ML-r2SCAN+rVV10 gives Ag<sub>3</sub>I<sub>2</sub>Br (space group #156) an in-plane (ab) electron effective mass of 0.235 m_e.

ML-r2SCAN gives Sr<sub>2</sub>CuSeO<sub>6</sub> (space group #87) (at 300 K) a lattice part of the thermal conductivity along c of 2.44 W m⁻¹ K⁻¹.

ML-r2SCAN gives La<sub>2</sub>ZrRh<sub>4</sub>Zn<sub>3</sub> (space group #115) a smallest principal Drude plasma energy ħω_p of 2.49 eV.

ML-r2SCAN gives Cr<sub>2</sub>TiSe<sub>4</sub> (space group #8) a bulk resistivity × electron mean free path of 130 ×10⁻¹⁶ Ω m².

ML-r2SCAN predicts that BaCaPtSi<sub>3</sub> (space group #69) has an elastic stiffness constant C<sub>13</sub> of 42 GPa.

ML-r2SCAN+U gives La<sub>6</sub>Zn<sub>3</sub>Ni<sub>5</sub>Se<sub>2</sub>O<sub>24</sub> (space group #82) a highest polar LO phonon frequency of 736 cm⁻¹.

ML-r2SCAN+U gives MnCr<sub>2</sub>VO<sub>6</sub> (space group #1) a splitting between the top valence band and the next same-spin band of 0.454 eV.

ML-r2SCAN gives La<sub>2</sub>AuSiAl<sub>6</sub> (space group #99) an estimated E<sub>gap</sub> with SO coupling of 0.00 eV.